Estimates, from a fitted model

# ML-estimated linear thermal expansion coefficient [ppm/K]; ML-estimated bulk modulus [GPa]
Pt0.1Ir0.9 | 6.7 337
Sr2PrNbO6 | 9 130
LiScSb2 | 17 54
Mg0.977Bi0.0258Al0.0172Si0.98O3 | 7.5 147
Al2.01SiO4.62F1.38H0.43 | 7.3 157
K3AuO3 | 29 34.6
Sr9Ge2W3O14 | 12 112
Be2TaN3 | 6.4 211
Ti9Sn2C7 | 9 185
CsLiMnO2 | 21 49.4
Mn2CoSn0.3Al0.7 | 14 127
Mn2Sb0.94Bi0.06 | 29 54
Cs2TeO4 | 28 23.3
BaGeH6 | 19 27.5
Mn2SO6 | 11 67
Mg3.49Y0.01Sb1.7Bi0.3 | 22 41.1
Ba2EuP2 | 16 36.5
I2O7 | 29 28.2
Mg3Al2Ge3O12 | 6.7 161
SeI6 | 43 9.1
Ba4H3I2Br3O9 | 26 30.5
V2Pd15 | 13 193
Na4Mg3AsF15 | 20 48.6
La2NiO4.05S0.1 | 12 130